1. bilayer of NiTe: ML-r2SCAN+rVV10 (remark: this method failed a lab check) work of separation 0.607 J/m²